Estimates for ideal, clean interfaces

When orthorhombic CaCl2(110) with a β-W(110) overlayer is calculated with ML-r2SCAN+rVV10 (remark: this method failed a lab check: work of separation), the interface separation energy is 0.73 J/m2.
We ran ML-r2SCAN+rVV10 on orthorhombic RuSb2(010) with a cubic Ir3Ge7(100) overlayer (remark: this method failed a lab check: work of separation) and found that its interface separation energy is 2.3 J/m2.
We ran ML-r2SCAN+rVV10 on cubic LaN(100) with a tetragonal Zr5Te4(100) overlayer (remark: this method failed a lab check: work of separation) and found that its interface separation energy is 0.46 J/m2.
We ran ML-r2SCAN+rVV10 on I4/mmm TiAl3(112) on P-3m1 Ni2In3(0001) and found that its interface separation energy is 2.05 J/m2.
We ran ML-r2SCAN+rVV10 on tetragonal RuIn3(101) with a cubic SrHg(110) overlayer (remark: this method failed a lab check: work of separation) and found that its interface separation energy is 1.61 J/m2.
We ran ML-r2SCAN+rVV10 on zinc-blende AlSb(110) with an AuCu3-type TmIn3(110) overlayer (remark: this method failed a lab check: work of separation) and found that its interface separation energy is 1.56 J/m2.
When cubic PbTiO3(100) with a tetragonal AgGaSe2(101) overlayer is calculated with ML-r2SCAN+rVV10, the interface separation energy is 0.43 J/m2.
We ran ML-r2SCAN+rVV10 on tetragonal Sn(101) with a trigonal Sc2C(01-11) overlayer and found that its interface separation energy is 2 J/m2.
When orthorhombic GeAsSe(001) with a hexagonal Zr(0001) overlayer is calculated with ML-r2SCAN+rVV10 (remark: this method failed a lab check: work of separation), the interface separation energy is 2.54 J/m2.
We ran ML-r2SCAN+rVV10 on Pm-3m HoTl(110) on I4/mcm Cr5B3(101) and found that its interface separation energy is 3.56 J/m2.
When tetragonal LaOCl(001) with a cubic ScSb(100) overlayer is calculated with ML-r2SCAN+rVV10 (remark: this method failed a lab check: work of separation), the interface separation energy is 0.82 J/m2.
We ran ML-r2SCAN+rVV10 on Imm2 Cu2SnTe3(010) on Cmc21 WP2(010) and found that its interface separation energy is 0.55 J/m2.
We ran ML-r2SCAN+rVV10 on HfO2(010) [Pbca] with a cubic LiCl(100) overlayer and found that its interface separation energy is 1.3 J/m2.
When I4/mcm Ir3Si(110) on P-6m2 ZrTe(10-11) is calculated with ML-r2SCAN+rVV10, the interface separation energy is 4.15 J/m2.
We ran ML-r2SCAN+rVV10 on monoclinic NbSb2(10-1) with a hexagonal Sm(0001) overlayer and found that its interface separation energy is 2.24 J/m2.
We ran ML-r2SCAN+rVV10 on C2/m TiO(20-1) on Fm-3m YSe(100) and found that its interface separation energy is 0.88 J/m2.